Rough figures, taken from calculations and perturbed at random

compound  space group  system  functional  remark  result
wurtzite GaN  -  vacancy–arsenic defect pair (V_{N}–As_{N})  approximate HSE06  -  binding energy of the complex (> 0 is attractive) for neutral defects 0.62 eV
α-Al2O3  -  nitrogen–fluorine defect pair (N_{O}–F_{O})  approximate HSE06  -  binding energy of the complex (> 0 is attractive) for F_{O}^{+1} + N_{O}^{+1} ⇌ (F_{O}–N_{O})^{+2} 0.15 eV
HfO2  No. 29  silicon–aluminum defect pair (Si_{Hf}–Al_{Hf})  approximate HSE06  -  ε(-3/-1) − E_v 5.21 eV
diamond cubic Si  No. 227  tin–vacancy pair (V_{Si}–Sn_{Si})  approximate HSE06  at or just beyond a band edge in HSE06  E_c − ε(+1/+2) 1.04 eV
β-Ga2O3  No. 12  titanium–sulfur defect pair (Ti_{Ga}–S_{O})  approximate HSE06  -  binding energy of the complex (> 0 is attractive) for S_{O}^{0} + Ti_{Ga}^{+1} ⇌ (S_{O}–Ti_{Ga})^{+1} 0.03 eV
4H-SiC  No. 186  carbon interstitial paired with a vanadium-for-silicon substitution  approximate HSE06  at or just beyond a band edge in HSE06  ε(-2/-1) − E_v 3.1 eV
α-quartz SiO2  No. 154  gallium–aluminum defect pair (Ga_{Si}–Al_{Si})  approximate HSE06  the host may rearrange around Al_Si–Ga_Si(+1)  ε(0/+1) − E_v 0.38 eV
wurtzite AlN  P63mc  Be on Al's site next to Be on Al's site  approximate HSE06  -  binding energy of the complex (> 0 is attractive) for neutral defects -0.08 eV
hexagonal La2O3  No. 164  Pd_{i} migration, neutral charge state  approximate HSE06  -  migration barrier within the (0 0 1) plane 0.22 eV
monoclinic ZrO2  P21/c  C on O's site next to Ca on Zr's site  approximate HSE06  the host may rearrange around C_O–Ca_Zr(+2); the host may rearrange around C_O(+4)  binding energy of the complex (> 0 is attractive) for C_{O}^{+4} + Ca_{Zr}^{-2} ⇌ (C_{O}–Ca_{Zr})^{+2} 2.22 eV